{"formula": "Nb2MoZn6", "sg": "P63/mmc", "case": "(0001) surface", "xc": "ML-DFT (r2SCAN)", "electron work function [eV]": 4.22}
{"formula": "ZnZr2N", "sg": "Cmcm, No. 63", "case": "(010) surface", "xc": "ML-DFT (r2SCAN)", "electron work function [eV]": 4.68}